tetragonal Ti5Se4(100) deposited on tetragonal SnO2(101); ML-r2SCAN+rVV10 with HSE06 band edges (remark: this method failed a lab check); electron barrier -0.25 eV
ZrWC2 (zirconium tungsten carbide) in P63/mmc, (10-10) face; ML-r2SCAN; work function 3.70 eV
Si4H4O2N2 in P-1, neutral point defect V_H, hydrogen chemical potential at its upper limit; ML-r2SCAN+rVV10; formation energy 1.98 eV
Sr3Ga2O5Br2 in I4/mmm, (001) face, from the bulk band edges; ML-r2SCAN+U; ionization energy 6.50 eV
GaSb/In0.8125Al0.1875As0.875P0.125 heterojunction, pseudomorphic on InAs(001); ML-HSE06 with spin–orbit coupling (remark: this method failed a lab check); hole barrier from the first layer into the second 0.68 eV
V-Cu compound V3Cu4 in Fmmm; ML-r2SCAN; mean linear thermal expansion at 300 K 12.2 ppm/K
amorphous Ge47Si11S23Te19; ML-r2SCAN+D3 (remark: a learned potential made the glass); formation energy -0.05 eV/atom
Cu2MgBi2S5 in Cm; ML-HSE06; estimated band gap 1.27 eV
Co6SiSn6GeO16 in C2/m; ML-r2SCAN; formation energy -1.46 eV per atom
amorphous B0.8Si0.2O1.6 on monolayer WS2; ML-r2SCAN with hybrid band edges (remark: a learned potential made the glass; this method failed a lab check); electron barrier 3.30 eV
Rh2O3(II)-type gallium oxide, (100) face; ML-r2SCAN+U; ionization energy 6.87 eV
DyMgAs (dysprosium magnesium arsenide) in Pnma; ML-HSE06 (remark: 4f levels left out); estimated band gap 0.00 eV
BaYAlSiO6 in Pc; ML-r2SCAN; electronic permittivity by r2SCAN 3.79
amorphous Zn0.5W0.31Si0.19Ox; ML-r2SCAN+rVV10 (remark: a learned potential made the glass); density 5.24 g/cm³
rock salt-structured LiF(110)–Au(001) interface; ML-r2SCAN+rVV10 (remark: this method failed a lab check); work of separation 0.51 J/m²
film of TiAl3 on CdS(000-1); ML-r2SCAN; interface energy 0.26 J/m²
Ag2BeGeTe4 in Pc; ML-r2SCAN; electronic permittivity by r2SCAN 10.5
RaSrTa4Se6O6 in Fdd2; ML-HSE06; electronic permittivity 6.54
amorphous Ge–As–S (12 at.% Ge, 18 at.% As and 70 at.% S); an ML model of a learned potential; density 2.57 g/cm³
yttrium cobaltite (YCoO3) in P-1, (011) face, from the bulk band edges; ML-HSE06; ionization energy 6.78 eV
1L-MoTe2 on a PdTe2 electrode; ML-r2SCAN+rVV10 with HSE06 band edges (remark: this method failed a lab check); electron barrier 0.84 eV
Pb2ZrO4 (lead zirconium oxide) in P42/mbc; ML-HSE06; estimated band gap 3.32 eV
1L-α-In2Se3 (tetrahedral In down) on a HfSiS electrode; ML-r2SCAN+rVV10 with HSE06 band edges (remark: this method failed a lab check); electron barrier 0.68 eV
La-Rh-Al-Mg compound La3RhAl3Mg2 in I-4m2; ML-r2SCAN; plasma frequency 2.49 eV